{"formula": "Ba3P4(010)/ScS(100) interface", "xc": "ML-r²SCAN+rVV10", "remark": "this method failed a lab check", "ideal work of separation [J/m2]": 0.66}
{"formula": "MgAl2C2(10-11)/MgO(100) heterojunction", "xc": "ML-r²SCAN+rVV10 with HSE06 band edges", "valence band offset of MgAl2C2 with respect to MgO [eV]": 3.69}